Formula  Symmetry  Theory  Remark  Result
ZnBe4S5  I-4  ML-GW (G0W0@r2SCAN)  -  predicted min. direct gap (incl. SOC) 5.29 eV
RhTa3Mn4  Pmmm  ML-DFT-r2SCAN  -  imaginary part of the dielectric constant at a wavelength of 633 nm 35.5
V5Cr4Mn  P4/mmm  ML-DFT-r2SCAN  -  lowest Drude plasma frequency 4.15 eV
SrCu2Al2  I4/mmm  ML-DFT-r2SCAN  -  reflectance at a wavelength of 650 nm 71.1 %
Rb5Au3O2  Pbam  ML-r2SCAN+rVV10  -  phonon contribution to the Helmholtz free energy (T = 1000 K) -549 meV per atom
LiDyMn2FeO5  P1  ML-DFT-r2SCAN  -  constant-volume specific heat capacity at 298 K 0.487 kJ/(kg K)
CaAuGa2  P4/mmm  ML-DFT-r2SCAN  -  energy of the lowest plasmon mode 12.8 eV
LiYMo3O8  P3m1  ML-r2SCAN+U  -  Θ_D from the first moment of the phonon DOS 731 K
BaYOP  Pca21  ML-DFT-r2SCAN  -  maximum thickness-shear-mode (TSM) coupling coefficient k² 11.2 %
Ta(110) on a NbC(110) substrate  -  ML-r2SCAN+rVV10  this method failed a lab check  contact angle 39 °
Ho2CuSi4O12  P-1  ML-DFT-r2SCAN  -  phonon contribution to the Helmholtz free energy (T = 50 K) 87.9 meV per atom
PdBeC  P-3  ML-DFT-r2SCAN  -  cohesive energy of the solid 5.28 eV atom⁻¹